# Values estimated by a neural network for possibly hypothetical materials (not calculations)

Task: estimate the ML-HSE06 hybrid DFT result for FrCu₂ICl₂ (No. 11).
Answer: n 1.9

Task: estimate the ML-r2SCAN, of the electrons alone, at long wavelengths result for SrCa₂₄Mg₇O₃₂ (No. 69).
Answer: n 1.8

Task: estimate the ML-HSE06 hybrid DFT result for CuSeO3 (P21/m).
Answer: n 1.9

Task: estimate the ML-r2SCAN+U+rVV10 and HSE06 result for V2O3(OH)2 (C2/m).
Answer: n 2.2

Q: What does ML-r2SCAN meta-GGA give for BaGeGa₂Se₆ (No. 1)?
A: The n is 2.5.

Q: What does ML-r2SCAN, of the electrons alone, at long wavelengths give for ZnSn(BO₃)₂ (No. 148)?
A: The n is 1.9.

Task: estimate the ML-r2SCAN meta-GGA result for SrEr₂Te₄ (No. 62).
Answer: n 2.8

Q: What does ML-r2SCAN and r2SCAN+rVV10 give for Sn₂Ge₂S₃O (No. 26)?
A: The n is 3.1.

Task: estimate the ML-HSE06 hybrid DFT result for CaAl₂Se₄ (No. 82).
Answer: n 2.2

Q: What does ML-HSE06 hybrid DFT give for scandium(III) sulfide (No. 12)?
A: The n is 2.6.

Q: What does ML-HSE06 hybrid DFT give for magnesium selenate (No. 62)?
A: The n is 1.64.

Task: estimate the ML-r2SCAN, of the electrons alone, at long wavelengths result for Li₆BeO₄ (No. 186).
Answer: n 1.65